ML estimates for possibly hypothetical materials.

We ran ML-PBEsol on RhZr2O4 (C2/m) and found that its electrical resistivity at 300 K is 52 μΩ-cm.
We ran ML-r2SCAN+rVV10 and HSE06 on CdAs2 (Cm) and found that its total (electronic + ionic) dielectric constant is 14.
When a single yttrium impurity atom in carbon (P6_3/mmc) is calculated with ML-r2SCAN+rVV10, the solution enthalpy referenced to the pure solute element is 6.2 eV.
We ran ML-r2SCAN+rVV10 on cubic RuAl(110) on a tetragonal CuInSe2(110) substrate (remark: this method failed a lab check) and found that its ideal work of separation is 2.0 J/m2.
We ran ML-r2SCAN+rVV10 on a-(Bi2O3)0.44(TeO2)0.4(Ta2O5)0.16 (remark: a learned potential made the glass) and found that its dens. is 7.7 g/cm3.
When C30H40Cl2O2S2 (P-1) is calculated with ML-r2SCAN+rVV10, the hole effective mass m_h* is 9 mₑ.
We ran ML-r2SCAN with HSE06 band edges on ZrGa2 on a ZnO(000-1) substrate (remark: this method failed a lab check) and found that its n-type Schottky barrier is 0.1 eV.
We ran ML-PBEsol+U on Li5Mn7O16 (Pnnm) (remark: without LO-TO splitting) and found that its top zone-centre optical mode is 750 cm-1.